Estimated by a model fitted to DFT

ML-r2SCAN+rVV10 predicts that a Bi₂O₂Se(103)/BeSe(110) stack has a work of separation of 0.61 J/m².
ML-r2SCAN+rVV10 predicts that P212121 Ag2GeO3(001) on P21/m ZrSe3(001) has a work of separation of 0.74 J/m².
ML-r2SCAN+rVV10 gives a Mo₃Te₄(101̄1)/Nb₃Ge(100) stack a work of separation of 2.43 J/m².
ML-r2SCAN+rVV10 predicts that a TaB₂(101̄2)/ZnIn₂Te₄(100) stack (remark: this method failed a lab check: work of separation) has a work of separation of 1.61 J/m².
ML-r2SCAN+rVV10 predicts that Fm-3m YN(100) on Fm-3m SrSe(100) has a work of separation of 0.52 J/m².
ML-r2SCAN+rVV10 gives Fd-3m LuIr2(111) on P42/mnm IrO2(100) a work of separation of 5.01 J/m².
ML-r2SCAN+rVV10 predicts that a WB₂(101̄2)/TbTe(100) stack has a work of separation of 1.79 J/m².
ML-r2SCAN+rVV10 predicts that a NbSe₂(0001)/Ti₃O(101̄0) stack has a work of separation of 2.41 J/m².
ML-r2SCAN+rVV10 gives a La₂BiO₂(103)/Ti₃SiC₂(0001) stack a work of separation of 2.65 J/m².
ML-r2SCAN+rVV10 gives an Ag(110)/Cr₂AlC(101̄0) stack a work of separation of 1.74 J/m².
ML-r2SCAN+rVV10 predicts that a Pd₃Sn(111)/hexagonal Co(0001) stack has a work of separation of 3.17 J/m².
ML-r2SCAN+rVV10 gives a Tc(0001)/TiSi₂(010) [Fddd] stack a work of separation of 4.45 J/m².
ML-r2SCAN+rVV10 gives a TiB(001)/Gd₂BiO₂(103) stack a work of separation of 2.8 J/m².
ML-r2SCAN+rVV10 predicts that a WC(101̄0)/ScPdSb(100) stack (remark: this method failed a lab check: work of separation) has a work of separation of 2.53 J/m².
ML-r2SCAN+rVV10 gives a TiSi₂(001) [Fddd]/ScPd₃(111) stack a work of separation of 3.71 J/m².
ML-r2SCAN+rVV10 predicts that a LiGa(111)/HfN(100) stack has a work of separation of 1.31 J/m².